Estimates, from a fitted model

For each compound: ML-estimated polycrystalline Young's modulus [GPa]; ML-estimated Debye temperature [K]; ML-estimated enthalpy of formation ΔH_f [eV per atom]; ML-estimated average volume per atom [Å³]
AgCdInSe3 = 38.6, 168, -0.55, 27.6
AlZr6SiC4 = 280, 571, -0.96, 15.22
Os3Ni = 480, 432, 0.05, 13.31
CrCoMn = 221, 451, -0.07, 12.09
Nb0.27Fe0.73 = 226, 418, -0.08, 12.90
Cu2CdFe = 102, 264, 0.08, 13.95
Sm2SrAl2Se3.5S3.5 = 69, 260, -1.89, 24.3
AuSrBaP = 56, 199, -0.96, 29.0
Ti0.36Ta0.344Nb0.086V0.21C = 495, 697, -0.79, 10.51
NdMn1.17O0.83Si2 = 174, 411, -1.27, 15.90
Hf0.92Nb0.08B2 = 536, 707, -1.08, 9.87
TaTiBa2O6 = 234, 469, -3.35, 13.39
Nb0.8Co0.75Ni0.25Bi = 128, 250, -0.10, 19.22
Fe0.16Mn0.84 = 178, 419, -0.04, 12.45
Ba0.92Ni4Sb6.4Sn5.6 = 115, 269, -0.33, 23.2
Cu0.1W0.9 = 357, 364, 0.09, 15.58
Nd2Sc2Lu2Ge6O21 = 148, 436, -2.89, 13.20
NaTa2AsO8 = 121, 381, -2.51, 13.16
Pd0.71Pt0.29 = 156, 267, -0.02, 14.82
Hf0.16V0.84C (Fm-3m) = 442, 790, -0.58, 9.81
Fe0.85Ni0.15Sn0.96 = 138, 315, -0.08, 17.18
InB2 = 174, 437, 0.18, 11.37
Al0.75Ga0.25 = 78, 361, -0.04, 17.02
Hf0.36Ta0.64C0.94 = 502, 572, -0.92, 11.47
Si0.88Ge0.12 = 145, 554, -0.05, 20.3
TbSe5 = 37.3, 175, -0.88, 26.3
Zr2Er2O7 = 234, 515, -3.84, 12.96
In3Co20B6 = 218, 419, -0.15, 10.54
Fe1.45Ge2.55O0.86 = 152, 386, -0.52, 14.13
Ga2SrSm2O7 (I4/mmm) = 213, 498, -3.10, 12.38
Au5Ir2 = 134, 198, 0.19, 15.99
Mn0.22Al0.8Co6.32W0.66 = 242, 441, -0.09, 11.63